Neural-network predictions for possibly hypothetical materials (not calculations)

According to an ML model of a learned potential, a-Ge₀.₃As₀.₇ has a mass density (ρ) of 4.7 g cm⁻³. According to ML-r²SCAN, Cr1 N1 Sc3 [P321, no. 150] has a modulus of rigidity (G) of 50 GPa. At the ML-r²SCAN level, BiTe [P63/mmc] shows a modulus of rigidity (G) of 11 GPa. According to ML-r²SCAN+U and HSE06, Al1 Mg14 O18 V2 [Pnna, no. 52] has an εs of 10. According to ML-r²SCAN, Pt4 Rh6 Sr5 Zr5 [F222, no. 22] has a predicted band gap Eg of 0.0 eV. According to ML-r²SCAN, the (01-16) surface of Ti2ReOsC3 [P3m1] has a γ_surf of 2.7 J/m2. According to ML-r²SCAN, amorphous S91La9 oxide (remark: a learned potential made the glass) has a predicted Eg including tail states of 4.0 eV. According to ML-r²SCAN with HSE06 band edges, WNi₄ on an α-Ga₂O₃(0001) substrate (remark: this method failed a lab check) has an n-SBH of 1.2 eV. According to ML-r²SCAN, an isolated Pd solute atom in alpha-Cr has a solution energy E_sol (elemental solute reference) of 0.5 eV. At the ML-HSE06 level, a bromine monovacancy in B5 Br1 Mg8 N10 [Imma, no. 74] (remark: further charges may be stable) shows a (+/0) defect level above the top of the valence band of 3.1 eV. According to ML-r²SCAN, Ca5MgZn8InNi2 [R3m] has a ħω_p (r²SCAN) of 3.8 eV. According to ML-r²SCAN, a-Al₂O₃-SiO₂-HfO₂ (36 mol% SiO₂ and 20.1 mol% HfO₂, balance Al₂O₃) (remark: a learned potential made the glass) has an εs of 8. According to ML-r²SCAN, B2 Co5 Sc3 [P4/mbm, no. 127] has a ΔEf of -0.4 eV/atom. According to ML-r²SCAN with hybrid band edges, after melting in r²SCAN, a film of amorphous Si₀.₆Al₀.₄O₁.₅₄N₀.₁₇ on SiGe (remark: this method failed a lab check) has a conduction band lineup (insulator measured from the semiconductor) of 2.9 eV. At the ML-r²SCAN level, Ba1 Mn1 S5 Y2 [I4/mcm, no. 140] shows a hole mass of 2.5 m_0. At the ML-r²SCAN with hybrid band edges level, a film of amorphous Al₂Hf₂O₇ on SiGe₃ (remark: a learned potential made the glass; this method failed a lab check) shows a conduction band lineup (insulator measured from the semiconductor) of 2.5 eV.